Crystal; Space group; System; Functional; Ionization potential [eV]
CaGeO2(O2); No. 13; (010) slab; ML-r²SCAN; 6.47
MgZn2CdSe4; No. 121; (001) slab; ML-r²SCAN; 6.02
SrGa2Se4; No. 66; (130) slab; ML-r²SCAN; 5.78
Zn5PoS4; No. 82; (102) slab; ML-r²SCAN; 5.77
MgV4O10; Pm; (010) surface; ML-r2SCAN+rVV10; 6.11
Na4Mg3NiP4O16; No. 173; (11-20) slab; ML-r2SCAN+rVV10; 5.03
NaInIrO4; No. 91; (001) slab; ML-r²SCAN; 4.04
Rb3GePSe7; No. 2; (010) slab; ML-r2SCAN+rVV10; 4.51
K3YSc2S6; C2/m; (001) surface; ML-r2SCAN+rVV10; 1.99
elpasolite Cs2KBiF6; -; (110) slab; ML-r²SCAN; 6.22
LaN; No. 225; (511) slab; ML-r2SCAN+rVV10; 2.73
Ba4AlIrO8; No. 65; (010) slab; ML-r²SCAN; 2.15
Ga4GeP2Te; No. 121; (101) slab; ML-r2SCAN+rVV10; 5.14
LiZn2O2F; Cmc21; (100) surface; ML-r²SCAN; 6.39
Li2Al2Se5; Cmcm; (111) surface; ML-r2SCAN+rVV10; 5.50
MgGaAlTe3Se; No. 176; (10-10) slab; ML-r2SCAN+rVV10; 5.70
Mg2CdS3; C2; (10-1) surface; ML-r²SCAN; 6.62
Cu5Tc2Ge3Te3O26; R3; (11-20) surface; ML-r2SCAN+U; 7.02
C8H15NO2; P-1; (101) surface; ML-r²SCAN; 5.69
CuGaOSe; No. 14; (100) slab; ML-r²SCAN; 4.84
Be3Al2C3; No. 160; (10-14) slab; ML-r²SCAN; 3.77
Cs2NpSnTe4; No. 10; (001) slab; ML-r2SCAN+rVV10; 2.24
YCl3; No. 65; (010) slab; ML-r²SCAN; 8.26
Pb3V2O8; R-3m; (10-11) surface; ML-r²SCAN; 5.67